Surrogate-model predictions

Formula, Functional, Remark, Work of separation [J/m^2]
Cmcm ScSi(010) on P-3m1 Mg3Sb2(0001), ML-predicted r²SCAN+rVV10, this method failed a lab check: work of separation, 1.46
PtAs₂(110) with a PdCoO₂(011̄2) overlayer, ML-predicted r²SCAN+rVV10, this method failed a lab check: work of separation, 1.58
Ba₂ZrS₄(001) with a PdCoO₂(011̄5) overlayer, ML-predicted r²SCAN+rVV10, this method failed a lab check: work of separation, 1.39
tetragonal BaTiO₃(110) with a Ta₃N₅(110) overlayer, ML-predicted r²SCAN+rVV10, -, 1.63
Cu(111) with a Cr(100) overlayer, ML-predicted r²SCAN+rVV10, -, 2.85
TiRe(111) with a NdCd(100) overlayer, ML-predicted r²SCAN+rVV10, -, 3.71
NbGa₃(001) with a body-centered cubic W(110) overlayer, ML-predicted r²SCAN+rVV10, -, 5
NdPt₂(100) with a ScGe₂(010) overlayer, ML-predicted r²SCAN+rVV10, -, 3.35
Fm-3m Rh(111) on P4mm BaTiO3(210), ML-predicted r²SCAN+rVV10, this method failed a lab check: work of separation, 1.61
Ti₂GaC(0001) with a Mo₂GaC(0001) overlayer, ML-predicted r²SCAN+rVV10, -, 5.82
PbS(110) with a MgGeP₂(100) overlayer, ML-predicted r²SCAN+rVV10, -, 0.55
MgGeAs₂(001) with a Ge(100) overlayer, ML-predicted r²SCAN+rVV10, -, 1.45